Values estimated by a neural network for known or invented materials

We ran ML-r2SCAN and r2SCAN+rVV10 on Al₄Mg₃Sr₃P₈ (Pnma) and found that its electronic part of the relative permittivity (ε_el) is 7.63.